Machine-learning estimates, not calculations

| Crystal | Method | Remark | Work of separation (WoS) [J m⁻²] |
|---|---|---|---|
| Im-3m Mo(110) on Pnma LaAsTe(001) | surrogate r2SCAN+rVV10 | this method failed a lab check: work of separation | 1.9 |